However they are worded, all statements below give machine-learned estimates of the named method's results, not calculations or measurements. Some random noise has been added.

Here the binding energy (separated minus paired, all defects neutral) for substitutional Pd on the Si site and Ca at a site normally held by Si in adjacent positions in the silicon lattice is given by surrogate HSE06 as about 1.75 eV.
The surrogate r2SCAN+rVV10 interfacial work of separation (both surfaces relaxed, impurity retained by the one that binds it more strongly) for Ru(0001) on LaAlO3(10-14) (rhombohedral perovskite structure) with 0.45 ML of C where the two meet (remark: this method failed a lab check: a work of adhesion's change between two substrates) is 1.7 J/m².
In surrogate HSE06, the pair binding energy (energy of the isolated neutral defects minus that of the neutral pair) associated with substitutional As on the Ti site and an extra Al atom between lattice sites side by side in TiO2 (I41/amd) is 0.6 eV.
For Pb(001)/Ta-ended TaB2(0001) (aluminium diboride structure) with 12.1 atoms/nm² of N between film and substrate (remark: not checked against measurements), we find the surrogate r2SCAN relaxed work of separation to be 0.39 J/m².
In surrogate HSE06, the stepwise interstitial binding energy associated with one Ru atom in an interstitial position held at a single Al4V defect in Ge (Fd-3m) (remark: all defects neutral) is about 2.95 eV.
Q: What is the surrogate r2SCAN interface segregation energy (lowest-energy interface site minus semiconductor bulk site) for substitutional Be on the Si site where AuSn (relaxed from COD 1510301) meets Si(110) (remark: an idealized interface)? A: -0.6 eV.
In the surrogate HSE06 description of Ag substituting for Al paired with the La vacancy at nearest-neighbour distance in LaAlO3, the binding energy (drop in energy from two distant neutral defects to one neutral pair) is -0.5 eV.
Within the surrogate r2SCAN approximation, the relaxed work of separation for Pb(111) on Si-ended caesium chloride-type RuSi(111) with 4.9e14 atoms/cm² of Cl where the two meet (remark: not checked against measurements) takes the value 0.2 J/m2.
The defect binding energy (pair and separate parts all uncharged, positive means bound) obtained with surrogate HSE06 for one Fe atom in an interstitial position and substitutional Pd on the Ga site in adjacent positions in the β-Ga2O3 lattice is about 1.3 eV.
For the neutral-pair binding energy of a single Cl interstitial adjacent to a single Ru interstitial in cubic BN, surrogate HSE06 yields about 3.02 eV.
According to surrogate HSE06, the neutral-state binding energy for a pair of adjacent defects in hexagonal La2O3 comprising Si on the O sublattice and the Te-on-O substitution equals -0.5 eV.
Surrogate r2SCAN | As substituting for Si where MgPd meets Si(111) (remark: an idealized interface) | segregation energy (best interface site versus semiconductor bulk, negative values favour pile-up) | about -0.85 eV
At the surrogate HSE06 level, the binding energy (energy released when two neutral defects form a neutral pair) for SiGe containing a single O interstitial and an extra Ag atom between lattice sites as nearest neighbours is 0.5 eV.
Property: segregation energy (final minus initial energy as the dopant leaves the semiconductor interior for the best interface site); system: the Hf interstitial at the interface of Ge(111) with an overlayer of Ta2C (remark: an idealized interface); surrogate r2SCAN value: about -2.3 eV.
Evaluating the binding energy (separated minus paired, all defects neutral) for a single Li interstitial as a nearest neighbour of the As_O substitutional defect in SnO2 (P42/mnm) with surrogate HSE06 gives 0.8 eV.
For N occupying one Si site at the buried interface of HfN-covered SiGe(110) (remark: an idealized interface), the solute segregation energy (energy with the dopant at its preferred interface site less that with it in the semiconductor) expected from surrogate r2SCAN is -2.1 eV.
For the segregation energy (dopant energy at the best interface site minus that inside the semiconductor) for an extra Sc atom between lattice sites sitting between the Pt (fcc) film and the Ge(111) surface (remark: an idealized interface), the surrogate r2SCAN value is -3.95 eV.
If you need the work of separation for Al(001)/rhenium diboride-type ReB2(10-10) with C at 6.2 atoms per nm² between film and substrate (remark: this method has passed no lab check, and failed one on pairs that react), surrogate r2SCAN+rVV10 gives 3.5 J/m2.
